ML estimates (not first-principles results)

When melt-quenched amorphous 74.1HfO2-24.4SrO-1.5Sc2O3 (mol%) is calculated with ML-r²SCAN+rVV10 (remark: a learned potential made the glass), the Young's modulus is 114 GPa.

We ran ML-r²SCAN+rVV10 on amorphous In96W4 oxide (remark: a learned potential made the glass) and found that its Young's modulus is 106 GPa.

When a-Mo63Ni26P11 is calculated with ML-DFT (r2SCAN) (remark: a learned potential made the glass; the modulus is about 15% above a fully relaxed glass's), the Young's modulus is 178 GPa.

We ran ML-DFT (r2SCAN) on a-Co42B19Y27Ti12 (remark: a learned potential made the glass; the modulus is about 15% above a fully relaxed glass's) and found that its Young's modulus is 87 GPa.

When melt-quenched amorphous B56Si23Lu11Nb10 is calculated with ML-DFT (r2SCAN) (remark: a learned potential made the glass; the modulus is about 15% above a fully relaxed glass's), the Young's modulus is 168 GPa.

When amorphous In30Ge19Se51 is calculated with ML-r²SCAN+rVV10 (remark: a learned potential made the glass), the Young's modulus is 34.0 GPa.

We ran ML-DFT (r2SCAN) on amorphous W64P19S17 (remark: a learned potential made the glass; the modulus is about 15% above a fully relaxed glass's) and found that its Young's modulus is 171 GPa.

When melt-quenched amorphous Ge7Te43S50 is calculated with ML-r²SCAN+rVV10 (remark: a learned potential made the glass), the Young's modulus is 16.5 GPa.

When melt-quenched amorphous 89Nb2O5-11In2O3 (mol%) is calculated with ML-r²SCAN+rVV10 (remark: a learned potential made the glass), the Young's modulus is 67 GPa.

We ran ML-r²SCAN+rVV10 on melt-quenched amorphous Ta62Zn35H3 (density 2.841 g/cm³) (remark: a learned potential made the glass) and found that its Young's modulus is 203 GPa.

When amorphous N76Y16Si8 is calculated with ML-DFT (r2SCAN) (remark: a learned potential made the glass; the modulus is about 15% above a fully relaxed glass's), the Young's modulus is 84 GPa.

When amorphous Hf53Sc24Al23 oxynitride with 44% N is calculated with ML-r²SCAN+rVV10 (remark: a learned potential made the glass), the Young's modulus is 159 GPa.